These notes report only estimates from a machine-learned model of what the named methods would give, not calculations or measurements. Some random noise has been added.

We report the ML-estimated HSE06 Eb (energy cost of separating the pair) for neutral defects for Y on Sn's site next to interstitial Fe in alpha-SnO (P4/nmm) as -0.1 eV.
Using ML-estimated HSE06, we find that the interstitial-to-cluster binding energy for one Co atom in an interstitial position attached to a vacancy with two Mg on neighbouring lattice sites in α-Ge (remark: all defects neutral) is 1.4 eV.
ML-estimated HSE06 predicts the cumulative binding energy for a vacancy with one S and one Sn on neighbouring lattice sites in α-Ge (remark: all defects neutral) to be 3.06 eV.
Method: ML-estimated HSE06; property: pairing energy (energy released on pairing) for neutral pair from neutral constituents; structure: H on O's site next to interstitial Co in Cu2O (Pn-3m); value: 1.2 eV.
The table lists the ML-estimated r²SCAN relaxed work of adhesion for an overlayer of Ag(001) on fluorite-type CaF2(111) with 3.4 atoms of Si per square nanometre at the buried interface (remark: not checked against measurements) as 0.3 J/m2.
The ML-estimated HSE06 value of the capture energy (drop in energy on adding one neutral interstitial to the neutral cluster) for interstitial Al attached to the vacancy-dopant cluster In2V in Si is 3.46 eV.
For an extra Ta atom between lattice sites placed at the ScSi-on-SiGe(110) interface (remark: an idealized interface), the segregation energy per dopant atom expected from ML-estimated r²SCAN is -1.6 eV.
The relaxed separation energy per unit area for the Al(001)/molybdenum disilicide-type MoSi2(001) interface after the addition of 1.1e15 H atoms per square centimetre (remark: not checked against measurements), according to ML-estimated r²SCAN, is about 0.7 J/m2.
The ML-estimated r²SCAN number for the segregation energy per atom (most stable interface position minus a position inside the semiconductor) of Pt at an interstitial site placed at the PrYO3-on-Ge(001) interface (remark: an idealized interface; a learned potential made the glass) is -1.3 eV.
According to ML-estimated HSE06, the Eb (energy released on pairing) for neutral defects for a vanadium interstitial complexed with a strontium atom occupying a silicon lattice site in zinc-blende Si0.5Ge0.5 (long-range-ordered alloy) equals 2.2 eV.
When the complex formed by a substitutional P impurity at the As site and a substitutional S impurity at the As site in cubic BAs is treated with ML-estimated HSE06, the Eb for neutral pair from neutral constituents (isolated defects minus complex) is 1.0 eV.
